## tetragonal MgSi2Th(211) (space group I41/amd)
ML-r2SCAN results
E_surf: 1.13 J/m2

## HfIn (space group P63/mmc), (10-12) surface
ML-r2SCAN results
E_surf: 1.37 J/m2

## orthorhombic Ag3InK4P4Rb2 (space group Ibam)
ML-r2SCAN results
mh*: 1.69 m_0

## Am7O12 (space group R-3)
ML-r2SCAN results
bulk resistivity at room temperature: 103 μΩ cm

## Ca3LaH9 (space group P-3m1)
ML-DD-r2SCANH with spin-orbit coupling results
estimated energy band gap: 2.23 eV

## tetragonal Fe5Si2W(001) (space group P-4m2)
ML-r2SCAN results
vacuum work function: 4.25 eV

## Au3Si electrode on amorphous HfO2
ML-r2SCAN results
remark: a learned potential made the glass
unrelaxed W_sep: 1.36 J/m2

## cubic O7P2Th(100)
ML-r2SCAN+U results
VBM depth below vacuum: 7.96 eV